We study CuSeCO$_5$, whose ML-estimated thermal conductivity is 4.7 W/(m K).

We study ZrBeTl$_2$F$_8$, whose ML-estimated polycrystalline bulk modulus is 41 GPa.

We study SrCr$_2$Si$_2$, whose ML-estimated electrical resistivity ρ is 290 μΩ·cm.

We study Y$_{0.25}$B$_6$H$_{0.75}$, whose ML-estimated shear modulus μ is 126 GPa.

We study EuCa$_2$As$_2$, whose ML-estimated band gap is 1.15 eV.

We study Y$_{2.93}$Ca$_{0.07}$GaO$_6$, whose ML-estimated linear expansion coefficient is 10 ppm/K.

We study PbBiS0.2O1.8Cl, whose ML-estimated band gap is 2.37 eV.

We study Si$_5$Pd$_4$Pt, whose ML-estimated Young's modulus is 181 GPa.